These notes report only estimates from a machine-learned model of what the named methods would give, not calculations or measurements. Some random noise has been added.

For TiSi(110) coated with Rh(111), with an amount of N equivalent to 0.82 ML at the boundary (remark: not checked against measurements), the ML-r2SCAN work of separation is 2.5 J m-2.
For reference, the ML-r2SCAN relaxed work of separation (cost per unit area of detaching the film, with the impurity on the more favourable face) for the Cu(111)/N-terminated tungsten carbide-type TaN(10$\bar{1}$2) junction incorporating N at 0.40 monolayer coverage (remark: not checked against measurements) is 0.7 J m-2.
For Cu(111)/corundum-type Al$_2$O$_3$(0001) with 0.77 ML of B between film and substrate (remark: this method failed a lab check: a work of adhesion's change between two substrates), the ML-r²SCAN+rVV10 relaxed film-substrate work of separation is 1.3 J m-2.
The ML-r²SCAN+rVV10 data give the relaxed film-substrate work of separation for YAlO$_3$(100) covered first with a sheet density of 3.5e14 N atoms per cm² and then with In(101) (remark: this method failed a lab check: a work of adhesion's change between two substrates) as about 1.01 J m-2.
The value we adopt for the ML-r2SCAN separation energy per unit area (after relaxation, impurity kept on the side that minimizes the energy) of the Hf(0001)/baddeleyite-type HfO$_2$(111) stack with an amount of Cl equivalent to 3/4 ML between the layers (remark: not checked against measurements) is about 0.1 J m-2.
The value we adopt for the ML-r²SCAN+rVV10 work of separation after relaxation of the Ir(001)/TiN(001) boundary decorated with Al at a dose of 7.5e14 cm^-2 (remark: this method has passed no lab check, and failed one on pairs that react) is 2.41 J m-2.
The ML-r2SCAN number for the separation energy per unit area (after relaxation, impurity kept on the side that minimizes the energy) of a film of Bi(0001) on NiSi(011) with a sheet density of 1.3e15 O atoms per cm² at the interface (remark: not checked against measurements) is 0.2 J m-2.
Based on ML-r2SCAN, the work of adhesion (energy per area to part the interface into relaxed surfaces, leaving the impurity where the energy is lower) for a film of Ru(0001) on LiF(001) with 6.9 atoms of Si per square nanometre at the interface (remark: not checked against measurements) is estimated at about 0.1 J m-2.
With the ML-r²SCAN+rVV10 functional, the relaxed interfacial work of separation for CuPd(110) on MgF$_2$(101) with S at an areal density of 3.0 nm^-2 between them (remark: this method failed a lab check: a work of adhesion's change between two substrates) works out to about 0.6 J m-2.
